* orthorhombic Sc₂S₃(001)/orthorhombic GeAsSe(001) interface, lattice match 2: ML-r2SCAN+rVV10 with HSE06 band edges valence band offset of Sc₂S₃ with respect to GeAsSe 0.47 eV
* CrFO₄Tl(20-1) surface [C2/m], from the bulk band edges: ML-HSE06 ionization potential (IP) 9.66 eV
* Ir₄Y₅ [Pnma]: ML-r2SCAN estimated Eg 0.00 eV
* PHfON glass (19.2 at.% P, 15.1 at.% Hf, 40.7 at.% O and 25 at.% N): ML-r2SCAN (remark: a learned potential made the glass) zero-frequency dielectric constant 11.2
* Ba(110)/Si₃N₄(0001) (β-silicon nitride structure) interface: ML-r2SCAN+rVV10 (remark: this method failed a lab check) work of separation (WoS) 1.83 J/m²
* La2SnS5 [Pbam], In on Sn's site: ML-r2SCAN with HSE06 band edges (remark: further charges may be stable) (+/0) charge transition level above the VBM 0.13 eV
* C₃Ta₄V [C2/m]: ML-r2SCAN shear modulus μ 152 GPa
* AuMg₂(321) surface [I4/mcm]: ML-r2SCAN γ_surf 0.97 J/m²
* interface between Mo₃Be and amorphous Al₂O₃: ML-r2SCAN (remark: a learned potential made the glass) unrelaxed Wad 2.33 J/m²
* CGeTa₂(11-22) surface [P6₃/mmc]: ML-r2SCAN γ_surf 2.16 J/m²
* Sr5Sb3Cl [P63/mcm]: ML-r2SCAN+rVV10 estimated Eg 0.56 eV
* silicon scandium magnesium oxide glass (Sc/(Si+Sc+Mg) = 0.29, Mg/(Si+Sc+Mg) = 0.11): an ML model of a learned potential density 2.69 g/cm³
* amorphous Si75La25 oxynitride with 27% N: ML-HSE06 (remark: a learned potential made the glass) estimated band gap including tail states 4.53 eV
* O₄V₃ [I4₁/amd]: ML-HSE06 ε∞ 6.26
* Zn₀.₈₁₂₅Hg₀.₁₈₇₅Se/AlSb₀.₀₆₂₅As₀.₉₃₇₅ heterostructure on a (110) Ge substrate: ML-HSE06 + SOC (remark: this method failed a lab check) valence band offset of Hg₀.₁₈₇₅Zn₀.₈₁₂₅Se with respect to AlAs₀.₉₃₇₅Sb₀.₀₆₂₅ -0.37 eV
* LuTaGe [P4/nmm], (101) surface: ML-RPBE RPBE ΔE_ads(*H) -1.06 eV